ML-r2SCAN predicts that CaFePtZn$_2$ (space group P4/nmm) has an average interband ε₂ between 800 and 2500 nm of 43.2. ML-r2SCAN predicts that La$_2$TiN$_2$Po$_2$ (space group I4/mmm) has a K/μ of 1.57. ML-r2SCAN+rVV10 predicts that Li4Ca3Sn4 (space group Immm) has an abs. cross section per particle volume (small sphere in water, 400–700 nm) of 12.0 μm²/μm³. ML-HSEsol gives ZnHgSi$_2$As$_4$ (space group I$\bar{4}$) an estimated direct band gap of 1.29 eV. ML-HSEsol predicts that CuMg2AsTe4 (space group I-4) has an estimated direct band gap of 1.29 eV. ML-r2SCAN+rVV10 gives C$_6$H$_{10}$Rh$_2$N$_{20}$ (space group P$\bar{1}$) a bulk modulus (K) of 23 GPa. ML-r2SCAN shifted to the HSE06 gap+SOC gives Cs$_8$Bi$_2$S (space group C2) a c-axis refractive index at 589 nm of 2.71. ML-r2SCAN predicts that BeF$_2$ (space group P2$_1$/c) has a phonon contribution to the Helmholtz free energy (T = 600 K) of -16 meV atom⁻¹.